# Values estimated by a neural network for real and hypothetical materials

With ML-r2SCAN with HSE06 band edges, we obtain for Sc3CoC4 on Ga2AsP (001) (remark: this method failed a lab check) an n-type barrier height of 0.79 eV.
With ML-r2SCAN+rVV10, we obtain for P63/mmc Mo2GaC(10-10) on I4/mcm Fe2B(001) (remark: this method failed a lab check) a W_sep of 3.16 J/m².
With ML-HSE06 + spin-orbit coupling, we obtain for Cd0.625Zn0.375Se/InP, pseudomorphic on InP(001) (remark: this method failed a lab check) a conduction band offset ΔEc (positive if lower in Zn0.375Cd0.625Se) of 0.12 eV.
Calculations on Sr8GeP3Rh4 (P-3m1) with ML-r²SCAN yield a predicted electronic band gap of 0.00 eV.
With ML-r2SCAN+rVV10, we obtain for a-Sc-In-Si-O (cation ratio Sc:In:Si = 53:34:13) (remark: a learned potential made the glass) a ΔEf of -3.00 eV atom⁻¹.
Calculations on the (0 0 1) facet of Pd2TmGe2 (#139) with an ML model of the study of adsorption in HSE06 (starting from r2SCAN's structures) yield a S adsorption energy (HSE06) of -2.17 eV.
Calculations on BL SnCPH3O3 with ML-r2SCAN+rVV10 (remark: this method failed a lab check) yield a work of separation W_sep of 0.205 J/m².
Calculations on Nb4MgSr2O9 (#123) with ML-r²SCAN yield a modulus of elasticity in shear of 94 GPa.
Calculations on Cr3Si on Ge(110) with ML-r2SCAN with HSE06 band edges (remark: this method failed a lab check) yield an n-type barrier height of 0.50 eV.
With ML-r2SCAN+rVV10, we obtain for Fm-3m RbI (100)/P42/mnm SnO2 (101), fit 2 (remark: this method failed a lab check) a W_sep of 0.55 J/m².
Calculations on the point defect P_Si in grossular garnet Al2Ca3Si3O12 with ML-r2SCAN with HSE06 band edges (remark: further charges may be stable) yield a (+1/0) thermodynamic transition level above the valence band edge of 5.99 eV.
Calculations on the (2 1 0) facet of BeZn3Te4 (#215) with an ML model of the study of adsorption in HSE06 (starting from r2SCAN's structures) yield a S adsorption energy (HSE06) of 0.30 eV.
With ML-HSE, we obtain for the (100) surface of NaZnSb (Pnma) (from the bulk band edges) a VBM depth below vacuum of 2.66 eV.
With ML-r²SCAN, we obtain for Y2FeZn (P4/mmm) a plasma frequency of 3.96 eV.
Calculations on the point defect Vac_Nd in NdGeBO5 (#14) (in the growth regime where the defect forms most readily) with ML-r2SCAN with HSE06 band edges (remark: further charges may be stable) yield a formation energy for EF in the middle of the band gap of 3.27 eV.
With ML-r²SCAN, we obtain for Mo2B on CdZnTe2 (110) a specific interfacial energy of 1.75 J/m².